# Learned estimates of DFT results for possibly hypothetical materials (not simulated directly)

Mg$_6$Be$_3$Sb$_4$As$_6$ (P1) by ML-DFT-r2SCAN → maximum squared thickness-shear coupling factor 0 %
KPbBiF$_8$ (I$\bar{4}$) by ML-DFT-r2SCAN → formation energy per atom including spin-orbit coupling -2.5 eV atom⁻¹
Ba3NbBi4Pd3Pb (P4mm) by ML-DFT-r2SCAN → T$_D$ derived from the average phonon frequency 168 K
Au6ZnIn (P-6m2) by ML-DFT-r2SCAN → max. plasma freq. 8.0 eV
Y5IrNi4 (P4/mmm) by ML-DFT-r2SCAN → crystallographic density D$_x$ 7.5 g/cm³
Ta$_2$Zn$_9$Ru$_3$ (Pmmn) by ML-DFT-r2SCAN → Poisson ratio 0.31
Ba$_7$Mo(CrO$_3$)$_6$ (R$\bar{3}$) by ML-DFT-HSE06 → refractive index n 2.2
FeCrO4F (P63/mmc) by ML-r2SCAN shifted to the HSE06 gap → n(0) 2.1